Within ML-r2SCAN+rVV10, osmium(0001) deposited on aluminum nitride (11−20) (wurtzite type) (remark: this method failed a lab check) is found to have a work of separation of 2.4 J/m².

Within ML-r2SCAN+rVV10, sodium(110) deposited on silica(111) (α-cristobalite structure) (remark: this method failed a lab check) is found to have a work of separation of 0.9 J/m².

Within ML-r2SCAN+rVV10, antimony(0001) deposited on B-terminated dimolybdenum boride (001) (CuAl2 type) (remark: this method failed a lab check) is found to have a work of separation of 1.2 J/m².

Within ML-r2SCAN+rVV10, ruthenium(0001) deposited on B-terminated scandium diboride (0001) (aluminium diboride type) (remark: this method failed a lab check) is found to have a work of separation of 5.9 J/m².

Within ML-r2SCAN+rVV10, CuAu(101) deposited on Ca-terminated calcium zirconate (010) (orthorhombic perovskite type) (remark: this method failed a lab check) is found to have a work of separation of 1.0 J/m².

Bi(0001) on RuSi(110) (caesium chloride structure) was studied in ML-r2SCAN+rVV10 (remark: this method failed a lab check), where its work of separation equals 1.0 J/m².

gallium(010) deposited on calcium fluoride (111) (fluorite type) was studied in ML-r2SCAN+rVV10 (remark: this method failed a lab check), where its work of separation equals 0.3 J/m².

bismuth(0001) deposited on lanthanum scandate (001) (orthorhombic perovskite type) was studied in ML-r2SCAN+rVV10 (remark: this method failed a lab check), where its work of separation equals 0.4 J/m².

indium(101) deposited on B-terminated scandium diboride (11−21) (aluminium diboride type) was studied in ML-r2SCAN+rVV10 (remark: this method failed a lab check), where its work of separation equals 1.9 J/m².

indium(101) deposited on Sr-terminated SrVO3(001) (cubic perovskite type) was studied in ML-r2SCAN+rVV10 (remark: this method failed a lab check), where its work of separation equals 0.7 J/m².

palladium(001) deposited on Hf-terminated hafnium diboride (0001) (aluminium diboride type) was studied in ML-r2SCAN+rVV10 (remark: this method failed a lab check), where its work of separation equals 5.8 J/m².

Within ML-r2SCAN+rVV10, niobium(110) deposited on strontium fluoride (110) (fluorite type) (remark: this method failed a lab check) is found to have a work of separation of 0.7 J/m².

CuPd(110) deposited on B-terminated ditungsten boride (001) (CuAl2 type) was studied in ML-r2SCAN+rVV10 (remark: this method failed a lab check), where its work of separation equals 3.8 J/m².

Within ML-r2SCAN+rVV10, tantalum(110) deposited on Al-terminated vanadium aluminum carbide (0001) (211 MAX type) (remark: this method failed a lab check) is found to have a work of separation of 4.3 J/m².

copper(111) deposited on magnesium fluoride (101) (rutile type) was studied in ML-r2SCAN+rVV10 (remark: this method failed a lab check), where its work of separation equals 0.5 J/m².

thallium(0001) deposited on C-terminated ditungsten carbide (110) (ζ-Fe2N type) was studied in ML-r2SCAN+rVV10 (remark: this method failed a lab check), where its work of separation equals 1.4 J/m².

Pt3Sn(111) deposited on palladium silicide (11−21) (Fe2P type) was studied in ML-r2SCAN+rVV10 (remark: this method failed a lab check), where its work of separation equals 3.0 J/m².

iridium(111) deposited on calcium oxide (110) (rock salt type) was studied in ML-r2SCAN+rVV10 (remark: this method failed a lab check), where its work of separation equals 1.7 J/m².

CuAu(101) deposited on palladium monosilicide (011) (MnP type) was studied in ML-r2SCAN+rVV10 (remark: this method failed a lab check), where its work of separation equals 2.5 J/m².

Within ML-r2SCAN+rVV10, Hf(0001) on SiO2(111) (α-cristobalite structure) (remark: this method failed a lab check) is found to have a work of separation of 1.9 J/m².

ruthenium(0001) deposited on molybdenum disilicide (001) (molybdenum disilicide type) was studied in ML-r2SCAN+rVV10 (remark: this method failed a lab check), where its work of separation equals 4.9 J/m².

Within ML-r2SCAN+rVV10, Ba(110) on Pb-ended PbTiO3(100) (tetragonal perovskite structure) (remark: this method failed a lab check) is found to have a work of separation of 1.1 J/m².

lead(001) deposited on lithium carbonate (001) (zabuyelite type) was studied in ML-r2SCAN+rVV10 (remark: this method failed a lab check), where its work of separation equals 0.3 J/m².

molybdenum(110) deposited on molybdenum disilicide (001) (molybdenum disilicide type) was studied in ML-r2SCAN+rVV10 (remark: this method failed a lab check), where its work of separation equals 4.7 J/m².